At the ML-r²SCAN with HSE06 band edges level, a Zr_Pr center in PrSbO4 in No. 14 (remark: further charges may be stable; 4f levels left out) shows an E(+1/0) - E_VBM of 3.90 eV.
According to ML-r²SCAN+rVV10 with HSE06 band edges, a V_Ir center in rubidium iridium gold antimonide Rb6IrAu5Sb4 in No. 10 (remark: further charges may be stable) has an E(+1/0) - E_VBM of 0.53 eV.
According to ML-r²SCAN+rVV10 with HSE06 band edges, a Ho_Sr center in Sr4SbAsO in No. 107 (remark: further charges may be stable; 4f levels left out) has an E(+1/0) - E_VBM of 1.74 eV.
At the ML-HSE06 level, a V_As center in scandium aluminum arsenide ScAl7As8 in No. 8 (remark: further charges may be stable) shows an E(+1/0) - E_VBM of 1.29 eV.
According to ML-HSE06, a Bi_S center in bismuth sulfide Bi2S3 in No. 12 (remark: further charges may be stable) has an E(+1/0) - E_VBM of 1.26 eV.
According to ML-r²SCAN+rVV10 with HSE06 band edges, P on Sn's site in BeSnP2 in I-42d (remark: further charges may be stable) has an E(+1/0) - E_VBM of 1.18 eV.
At the ML-HSE06 level, an I_O center in potassium technetium oxide KTcO4 in No. 88 (remark: further charges may be stable) shows an E(+1/0) - E_VBM of 2.90 eV.
According to ML-DD-RSH-CAM, an In_Se center in calcium magnesium manganese selenide Ca7Mg4Mn8Se12 in No. 15 (remark: further charges may be stable) has an E(+1/0) - E_VBM of 0.47 eV.
At the ML-r²SCAN with HSE06 band edges level, a Co_Ag center in Ag2CdGeSe2S2 in No. 5 (remark: further charges may be stable) shows an E(+1/0) - E_VBM of 0.90 eV.
At the ML-HSE06 level, a Mn_Zn center in barium zinc selenide BaZn4Se5 in No. 115 (remark: further charges may be stable) shows an E(+1/0) - E_VBM of 0.01 eV.
At the ML-DD-RSH-CAM level, an O_i center in potassium nickel oxide K2NiO4 in No. 88 (remark: further charges may be stable) shows an E(+1/0) - E_VBM of 2.06 eV.
At the ML-r²SCAN with HSE06 band edges level, Ti on Al's site in TlAl3N4 in Cm (remark: further charges may be stable) shows an E(+1/0) - E_VBM of 2.53 eV.